A machine-learned model estimated all of the following values to approximate the stated functional; they are not calculations or measurements. Some random noise has been added.

For corundum-structured Al$_{2}$O$_{3}$ (11$\bar{2}$0) covered first with 8.4 atoms of S per square nanometre and then with Pd (001) (remark: this method failed a lab check: a work of adhesion's change between two substrates), the relaxed separation work (lower of the values for leaving the impurity on the film or on the substrate) expected from ML-r2SCAN+rVV10 is 0.5 J/m2.
In the ML-r2SCAN+rVV10 description of an overlayer of Cu (001) on V-terminated V$_{2}$AlC (0001) with a sheet density of 1.3e15 Mg atoms per cm² at the buried interface (remark: this method has passed no lab check, and failed one on pairs that react), the relaxed work of adhesion is 2.9 J/m2.
Our ML-r2SCAN+rVV10 estimate of the relaxed adhesion energy (work per area to split the interface, minimized over which surface keeps the impurity) for Al (111)/C49-structured TiSi$_{2}$ (010) with an amount of Cl equivalent to 1/3 ML between film and substrate (remark: this method has passed no lab check, and failed one on pairs that react) is about 0.75 J/m2.
According to ML-DFT-HSE06, the pair binding energy for neutral pair from neutral constituents (> 0 is attractive) for the Ge(Ga)-C(Sb) complex in zinc-blende GaSb equals 0.6 eV.
For Au (111) on MoN-terminated MoN (11$\bar{2}$0) with 9.9 Zr atoms per square nanometre trapped beneath the film (remark: not checked against measurements), the relaxed separation work (lower of the values for leaving the impurity on the film or on the substrate) at the ML-DFT-r2SCAN level of theory is 3.2 J/m2.
Estimated pairing energy for neutral pair from neutral constituents (energy cost of separating the pair) for the complex formed by a substitutional gallium impurity and a copper interstitial (Ga_Ge–Cu_i) in Ge (germanium) (ML-DFT-HSE06): 1.2 eV.
For a system consisting of F on O's site next to Pt on La's site in hexagonal La2O3 (P-3m1), the ML-DFT-HSE06 binding energy (positive if they attract) (between neutral defects) is 1.4 eV.
The ML-DFT-HSE06 value of the binding energy (positive if they attract) (between neutral defects) for a F substitutional on O next to Al in an interstitial position in hexagonal La2O3 is -0.9 eV.
Note on the Se_Si substitutional defect placed at the Rh-on-Si (001) interface (remark: an idealized interface): segregation energy (best interface site versus semiconductor bulk, negative values favour pile-up) with ML-DFT-r2SCAN is -1.79 eV.
ML-DFT-r2SCAN interfacial dopant segregation energy for a substitutional As atom at the buried interface of CuTe-covered Si (110) (remark: an idealized interface): -0.9 eV.
In this work, the work of separation (relaxed, with the impurity staying on whichever surface gives the lower energy) for the Ag (111)/NiSi$_{2}$ (111) interface with 8.0 atoms of O per square nanometre (remark: this method has passed no lab check, and failed one on pairs that react) at the ML-r2SCAN+rVV10 level is about 1.2 J/m2.
Going by ML-DFT-HSE06, the binding energy (positive if they attract) (between neutral defects) for Sc on Si's site next to Sr on Ge's site in zinc-blende SiGe (F-43m, an ordered alloy) should be 2.4 eV.
The ML-DFT-HSE06 value of the interstitial trapping energy for interstitial Ti bound to a vacancy with four Sn on neighbouring lattice sites in diamond cubic Si (remark: all defects neutral) is 1.66 eV.
In the ML-DFT-r2SCAN description of RuAl (110) bonded to baddeleyite-structured ZrO$_{2}$ (111) with O impurities at 1.0e15 cm⁻² in between (remark: not checked against measurements), the relaxed work of separation (cost per unit area of detaching the film, with the impurity on the more favourable face) is about 1.2 J/m2.
If you need the pair binding energy (positive means attraction) for neutral pair from neutral constituents for the N$_{\mathrm{O}}$–V$_{\mathrm{Ga}}$ center in InGaZnO$_{4}$ (IGZO) (P2/m, alloy with ordered site occupancy), ML-DFT-HSE06 gives 0.3 eV.
